Neural-network predictions for real and hypothetical materials:

compound  space group  system  theory  remark  result
KTi2Bi3O9  Cmce, no. 64  -  ML-r2SCAN meta-GGA  -  mean linear thermal expansion at 300 K 10.1 ppm/K
Mg4SnAs4  Pnma, no. 62  -  ML-r2SCAN meta-GGA  -  estimated band gap 0.78 eV
crystalline NbTaN2 on amorphous HfO2  -  -  ML-r2SCAN meta-GGA  a learned potential made the glass  unrelaxed work of separation 1.46 J/m²
amorphous Ba52As48 oxide  -  -  ML-r2SCAN with HSE06's shift  a learned potential made the glass; this method failed a lab check  estimated Tauc gap 4.74 eV
cubic NbN(100) deposited on tetragonal AgInTe2(001)  -  -  ML-r2SCAN+rVV10 with HSE06 band edges  this method failed a lab check  electron barrier 0.68 eV
a-Nb–Al–O (20.1 at.% Nb, 11.8 at.% Al and 68.1 at.% O)  -  -  ML-r2SCAN with HSE06's shift  a learned potential made the glass; this method failed a lab check  estimated Tauc gap 4.31 eV
Cs5CuSi5S3O10  C2/c, no. 15  -  ML-r2SCAN+rVV10  -  hole mass 17.3 m_e
β-Ga1.75In0.25O3/β-Ga1.25Al0.75O3 heterostructure on β-Al0.75Ga1.25O3(−201)  -  -  an ML model of a dielectric-dependent hybrid + SOC  this method failed a lab check  hole barrier from the first layer into the second 0.32 eV
Ni2SiO4 spinel  -  (3 1 1) facet, from the bulk band edges  ML-r2SCAN+U  -  ionization potential 7.13 eV
Hf7WN8  P3212, no. 153  (0001) facet  ML-RPBE  -  adsorption energy of OH by RPBE -1.58 eV
CeIr4B4  P42/n, no. 86  -  ML-r2SCAN meta-GGA  -  estimated band gap 0.00 eV
PdO2  Cmce, no. 64  (2 0 1) facet  ML-r2SCAN+D4  -  ionization potential 6.81 eV
Ba2Y2S5  I4/mmm, no. 139  (0 0 1) facet  ML-r2SCAN+rVV10  -  ionization potential 4.95 eV
PtAgCr2  P4/mmm, no. 123  -  ML-r2SCAN meta-GGA  -  estimated band gap 0.00 eV
Ni/InP(110) metal-semiconductor junction  -  -  ML-r2SCAN meta-GGA  -  interface energy 0.05 J/m²
Fr2KH3  Immm  -  ML-r2SCAN meta-GGA  -  static dielectric constant 9.7
Y6NpTe2  P-62m, no. 189  -  ML-r2SCAN+rVV10  -  shear modulus 33.3 GPa
a-Si–Al–Sc–La–O–N (16 at.% Si, 11.4 at.% Al, 7.2 at.% Sc, 3.4 at.% La, 55 at.% O and 6.8 at.% N)  -  -  ML-HSE06 hybrid DFT  a learned potential made the glass  estimated gap with tail states 4.75 eV
Pm-3m NbRh3(111) on P-3m1 Co2AlSi2(0001)  -  -  ML-r2SCAN+rVV10  this method failed a lab check  work of separation 4.35 J/m²
MoSi2  Fddd, no. 70  migration of the silicon vacancy, path: the easiest  ML-r2SCAN on a learned potential's paths  -  migration barrier 0.37 eV
Li(110)/ZrO2(001) (baddeleyite structure)  -  -  ML-r2SCAN+rVV10 with HSE06 band edges  -  electron barrier 0.58 eV
CsY3InP7O24  C2/m  -  ML-r2SCAN meta-GGA  -  estimated band gap 5.38 eV
LuGaO3  Pnma  -  ML-r2SCANh  -  static dielectric constant 18.7
beta-BeO  -  O_i center  ML-r2SCAN with HSE06 band edges  further charges may be stable  transition level above valence band (+1/0) 1.00 eV